Surrogate-model predictions

## RbSmS2(0001) on a SrGa4O7(110) substrate
ML-r2SCAN+rVV10 results
separation work: 0.41 J m-2

## Cmcm BaPd(111) on P63/mmc Zr2N2S(0001)
ML-r2SCAN+rVV10 results
remark: this method failed a lab check: work of separation
separation work: 1.16 J m-2

## CaMg2As2(10-11) on a BaTe3(100) substrate
ML-r2SCAN+rVV10 results
separation work: 0.49 J m-2

## BeAl2O4(100) on a MnO2(101) substrate
ML-r2SCAN+rVV10 results
separation work: 2.84 J m-2